Estimates for ideal, clean interfaces

ML-predicted r2SCAN+rVV10 run on Pm-3n Nb3Sn(110) on P63/mmc Pt2B(0001) finished: work of separation W_sep = 4.6 J/m²